This document contains no calculations or measurements, only machine-learned estimates of what each named method would give. Some random noise has been added.

The ML-estimated HSE06 result for the defect-defect binding energy of the Si monovacancy paired with the Ni_i defect at nearest-neighbour distance in SiGe, ordered as zinc blende (the real alloy is random) (remark: all defects neutral) is about 2.8 eV.
The ML-estimated r2SCAN+rVV10 result for the work of separation (relaxed, with the impurity staying on whichever surface gives the lower energy) of an overlayer of Cr(110) on NbN(001) (rock salt structure) with an amount of B equivalent to 0.40 ML at the buried interface (remark: this method has passed no lab check, and failed one on pairs that react) is 3.6 J/m².
The ML-estimated r2SCAN+rVV10 functional places the relaxed work of separation for Pd(111) bonded to HfO2(111) (baddeleyite structure) with F impurities at 1.3e15 cm⁻² in between (remark: this method failed a lab check: a work of adhesion's change between two substrates) at about 1.65 J/m².
Method: ML-estimated r2SCAN; property: interfacial dopant segregation energy; structure: Ga occupying one Si site at an interface site in the Ni2Si/SiGe(001) stack (remark: an idealized interface); value: -0.7 eV.
Note on a complex of a single Fe adatom and substitutional Bi on the Se site at nearest-neighbour separation in monolayer MoSe2 (remark: all defects neutral): defect-pair binding energy with ML-estimated HSE06 is 0.3 eV.
For monolayer MoTe2 with substitutional N on the Mo site sitting right next to a single Au adatom, the defect binding energy (pair and separate parts all uncharged, positive means bound) expected from ML-estimated HSE06 is 2.5 eV.
For the bulk-to-interface segregation energy of a substitutional Ga atom at the interface that Ge(001) forms with Ta (remark: an idealized interface), ML-estimated r2SCAN yields about -0.6 eV.
Method: ML-estimated r2SCAN; property: minimum segregation energy (interface minus semiconductor interior, at the most favourable site); structure: an interstitial Ru atom at the junction of YPt2 and Si(001) (remark: an idealized interface); value: about -2.5 eV.
For the O interstitial at the buried interface of amorphous Al0.6Hf0.4O1.7-covered SiGe(001) (remark: an idealized interface; a learned potential made the glass), ML-estimated r2SCAN gives the interface segregation energy as -0.28 eV.
Here the pair stabilization energy (energy saved by combining two neutral defects into a neutral complex) for a single B atom replacing Si directly beside Li at an interstitial site in SiGe (F-43m) is given by ML-estimated HSE06 as about 1.32 eV.
For the binding energy (energy released when two neutral defects form a neutral pair) for a defect pair in rhombohedral LaAlO3 with Sr on the La sublattice next to the Sb-on-O substitution, the ML-estimated HSE06 value is 1.3 eV.
